# Output of a DFT surrogate for real and hypothetical materials (not first-principles results)

Task: estimate the ML-r2SCAN meta-GGA result for Nb4SbN2 (space group Cmcm, #63).
Answer: volume per atom 14.8 Å^3/atom